Estimates, from a fitted model

For each compound: ML-estimated cell parameter a [Å]; ML-estimated highest phonon frequency [cm⁻¹]; ML-estimated formation enthalpy [eV per atom]; ML-estimated Debye temperature θ_D [K]
Mn0.5375Fe1.6125Ir5B2 (P4/mbm, no. 127) = 10.43 520 -0.28 301
La3Ni8.77B6.23 (P6/mmm, no. 191) = 5.242 580 -0.46 468
Sm1.88Ge2Mg1.12 (P4/mbm) = 7.20 260 -0.81 329
F7NaSrZn2 (Fd-3m, no. 227) = 8.20 550 -3.12 340
KCdSb (P4/nmm, no. 129) = 4.783 150 -0.46 182
Ga9Co2S (P6/mmm, no. 191) = 6.87 340 -0.32 315
Cl6TlV (R-3, no. 148) = 7.82 410 -1.13 164
GaSb0.9O0.1 (F-43m, no. 216) = 7.44 340 -0.28 252
CaSn2 (P63/mmc) = 4.444 190 -0.51 230
Lu6WO12 (R-3, no. 148) = 9.49 810 -3.55 382
CaCo2 (Fd-3m, no. 227) = 7.21 270 -0.04 321
RbZn4SbO7 (P63mc) = 6.092 730 -1.81 382
K3ErGe2O7 (P6_3/mcm, no. 193) = 8.66 850 -2.46 358
Y4MnGe6B6 (Im-3m) = 8.24 640 -0.59 452
BiRhTeS6 (P-31c, no. 163) = 6.51 390 -0.28 220
NaNdFCl3 (P-6, no. 174) = 7.83 330 -2.89 262